Task: estimate the ML-r²SCAN result for the (011) surface of BaNdYS3 (Cmcm).
Answer: surface energy 0.7 J/m2

Q: What does ML-r2SCAN+rVV10 with HSE06 band edges give for bismuth telluride monolayer supported on indium(001) (remark: this method failed a lab check)?
A: The electron barrier is -0.7 eV.

Q: What does ML-r2SCAN+rVV10 with HSE06 band edges give for tin diselenide monolayer supported on tungsten disilicide (110) (remark: this method failed a lab check)?
A: The electron barrier is 0.1 eV.

Task: estimate the ML-r2SCAN with hybrid band edges result for MgZnO2 in contact with 4H-SiC (remark: a learned potential made the glass; this method failed a lab check).
Answer: electron barrier -1.3 eV

Q: What does ML-r2SCAN+rVV10 give for Ge2SbAs3 (C2/m, No. 12) (T/K = 300)?
A: The isotopically pure lattice thermal conductivity is 11 W/(m K).

Task: estimate the ML-r²SCAN result for Cu2Li4Te2Se (P-3m1, No. 164).
Answer: electronic permittivity by r2SCAN 6.6

Q: What does ML-r²SCAN give for a neutral vacant nitrogen site in Mo2MgCuN3 (Pc, No. 7) (N-rich)?
A: The defect formation energy is 1.8 eV.

Task: estimate the ML-r2SCAN+rVV10 result for the NbCBr homobilayer (remark: this method failed a lab check).
Answer: work of separation 0.27 J/m²

Q: What does ML-r²SCAN give for Cu5Ni(1 1 -2) (C2/m, No. 12)?
A: The adsorption energy of OH by r2SCAN is -0.2 eV.

Q: What does ML-r²SCAN give for AlAu4 (I4/m, No. 87)?
A: The estimated band gap is 0.0 eV.

Task: estimate the ML-r²SCAN result for Ag4SrP2 (R-3m, No. 166).
Answer: plasma frequency 1.4 eV

Q: What does ML-r²SCAN give for Pd14Ag3Ta3 (F-43m, No. 216)?
A: The energy of formation is -0.3 eV/atom.

Task: estimate the ML-r2SCAN+rVV10 result for amorphous Te75Ga19Si6 (remark: a learned potential made the glass).
Answer: density 5.3 g/cm³

Task: estimate the ML-r2SCAN+rVV10 result for ThRaTeAtF3 (P4/nmm, No. 129) (temperature: 300).
Answer: mean lattice thermal conductivity with one isotope of each element at 300 K by the Boltzmann equation in r2SCAN 2.2 W/(m K)

Q: What does ML-r²SCAN give for RhZnAl5S10 (R3, No. 146)?
A: The hole mass is 2.3 m_e.

Q: What does ML-DD-r2SCANH with spin-orbit coupling give for KHf2(AsO4)3 (R-3c)?
A: The estimated band gap is 8.5 eV.

Q: What does ML-r2SCAN+rVV10 give for Ge5H6Br2N2 (Cmce, No. 64)?
A: The energy of formation is -0.3 eV/atom.

Q: What does ML-r²SCAN give for Dy2CuW2O14Te2 (P-1, No. 2) (T/K = 300)?
A: The isotopically pure lattice thermal conductivity is 2.7 W/(m K).

Q: What does ML-r²SCAN give for Pt3Tc on hafnium silicate (remark: a learned potential made the glass)?
A: The unrelaxed work of separation is 1.0 J/m².

Q: What does ML-r2SCAN on a learned potential's paths give for Fe migration by the vacancy mechanism in ZrFe2 (Fd-3m) (path: the easiest)?
A: The migration barrier is 1.1 eV.

Task: estimate the ML-HSE06+SOC result for In0.1875Ga0.8125As0.8125P0.1875/GaAs on GaAs0.6875P0.3125(001) (remark: this method failed a lab check).
Answer: hole barrier from the first layer into the second 0.0 eV

Q: What does ML-r²SCAN give for a neutral vacant oxygen site in Mo5Dy2Ba2O20 (C2, No. 5) (O-rich)?
A: The defect formation energy is 4.2 eV.

Task: estimate the ML-r2SCAN+rVV10 result for Mg(0001) on YF3(001) (β-YF3 structure) (remark: this method failed a lab check).
Answer: work of separation 0.6 J/m²

Task: estimate the ML-r²SCAN result for an amorphous SiO2/HfO2 stack with a layer of vanadium oxide at a cation areal density of 3.6×10¹⁴ cm⁻² (remark: a learned potential made the glass; this method failed a lab check; the HfO2 is largely crystalline).
Answer: threshold shift -0.23 V